Wherever a method is named below, the value is a machine-learned estimate of what it would give, not a calculation or measurement. Some random noise has been added.

The ML-r2SCAN functional places the interfacial dopant segregation energy for the Li_i defect at the interface of CaGe on Si(001) (remark: an idealized interface) at -0.63 eV.
Turning to delafossite-type PtCoO2(01-12) covered first with N at a dose of 7.2e14 cm^-2 and then with Os(0001) (remark: not checked against measurements), the ML-r2SCAN relaxed separation work amounts to 1.2 J/m2.
Applied to Y occupying one Si site in the first coordination shell of interstitial N in zircon, ZrSiO4 (remark: all defects neutral), ML-HSE06 gives the defect-defect binding energy as about 2.6 eV.
ML-r2SCAN | the C_Si substitutional defect at the Si(110) face beneath a layer of Sn (remark: an idealized interface) | segregation energy per atom (most stable interface position minus a position inside the semiconductor) | -0.22 eV
In the ML-HSE06 description of one F atom in an interstitial position as a nearest neighbour of the Mn_i defect in silicon, the neutral-pair binding energy (positive when the pair is more stable than its separate neutral parts) is 0.6 eV.
If you need the complex binding energy (sum of the two neutral formation energies minus that of the neutral pair) for a defect pair in SiGe (F-43m) with a single Be atom replacing Si next to Li occupying one Si site, ML-HSE06 gives about 0.7 eV.
Within ML-HSE06, the neutral complex binding energy for a vacancy on the O sublattice immediately neighbouring C at a site normally held by Hf in hafnon, HfSiO4 comes to 1.2 eV.
We consider the Cu interstitial at an interface site in the VIr3/Ge(001) stack (remark: an idealized interface), for which the ML-r2SCAN bulk-to-interface segregation energy is -1.4 eV.
The predicted pairwise binding energy for Au at an interstitial site directly beside one Ru atom in an interstitial position in SiGe (F-43m) (remark: all defects neutral), using ML-HSE06, is 0.7 eV.
System: an interface holding P at a coverage of 0.57 ML between Os(0001) and Pt-ended delafossite-type PtCoO2(0001) (remark: this method has passed no lab check, and failed one on pairs that react); functional: ML-r2SCAN+rVV10; relaxed film-substrate work of separation: 3.8 J/m².
ML-r2SCAN | the Zn_i defect at an interface site in the amorphous Y2O3/SiGe(001) stack (remark: an idealized interface; a learned potential made the glass) | interfacial dopant segregation energy | about -1.5 eV
Going by ML-r2SCAN+rVV10, the work of separation (relaxed separated slabs minus the joined interface, per unit area, with the impurity on its preferred side) for the TiN(001)/caesium chloride-type RuSi(110) boundary decorated with 8.4 atoms of Cl per square nanometre (remark: this method has passed no lab check, and failed one on pairs that react) should be 1.2 J/m2.
This section concerns substitutional Se on the Si site at the interface of PdSi on Si(110) (remark: an idealized interface), whose energy of segregation (dopant at the optimal interface site minus dopant in the semiconductor) in ML-r2SCAN is -2.0 eV.
[ML-r2SCAN] The segregation energy (negative when the best interface site is more stable than a site inside the semiconductor) for the Hf interstitial at an interface site in the BeAu (relaxed from COD 1510595)/Si(111) stack (remark: an idealized interface) is -2.00 eV.
For the Au(111)/Co-ended CoSi(111) (FeSi structure) boundary decorated with Cl impurities at 8.0e14 cm⁻² (remark: this method has passed no lab check, and failed one on pairs that react), the ML-r2SCAN+rVV10 work of separation is 0.4 J/m².
The table lists the ML-r2SCAN impurity-modified work of separation for Re(0001)/tetragonal zirconia-type HfO2(101) with Cl impurities at 1.1e15 cm⁻² between film and substrate (remark: not checked against measurements) as about 0.3 J/m².
System: the C-on-Si substitution at the buried interface of NiGe (MnP type)-covered SiGe(001) (remark: an idealized interface); functional: ML-r2SCAN; interface segregation energy (referenced to the dopant inside the semiconductor, negative if the best interface site attracts it): 0.62 eV.
We consider vanadium on the Ge sublattice in the first coordination shell of an extra Al atom between lattice sites in GeO2 (P3121), for which the ML-HSE06 defect-pair binding energy (all species neutral, positive for attraction) is about 1.1 eV.
